Approximate values from a learned model for possibly hypothetical materials (not simulated directly).

ML-RPBE predicts that the (1 0 0) surface of Sc6Fe2Zn (space group Immm) has a ΔE_H (RPBE) of -0.9 eV.

ML-r2SCAN gives Sc3Au2Ge (space group P4/mmm) a K_0 of 106 GPa.

ML-r²SCAN+rVV10 predicts that a BaSrTi2O6 (100) [I4mm] [perovskite (110)]/MgO (100) [Fm-3m] stack (remark: this method failed a lab check) has an ideal work of separation (W_sep) of 0.8 J/m².

ML-r²SCAN+rVV10 gives Ba3InN (space group P-1) an unscreened plasma frequency of 1.5 eV.

ML-r2SCAN predicts that paired Nb-on-Ga and Ga-on-Nb antisites in Ba2Na3NbGa2O10 (space group P-3m1) (charge: 0) has an antisite pair formation energy (nearby sites) of 0.9 eV.

ML-r²SCAN+rVV10 gives Ccce AuSn4(010) on F-43m AlSb(100) (remark: this method failed a lab check) an ideal work of separation (W_sep) of 1.0 J/m².

ML-r2SCAN gives Mg7SrO8 (space group R-3m) (temperature: 300) an average lattice thermal conductivity κ_L at room temperature without isotope scattering (Boltzmann transport equation, r2SCAN) of 8 W m-1 K-1.

ML-r²SCAN+rVV10 predicts that a Ta2Se3 (10-1) [P21/m]/PtSe2 (0001) [P-3m1] stack (remark: this method failed a lab check) has an ideal work of separation (W_sep) of 0.3 J/m².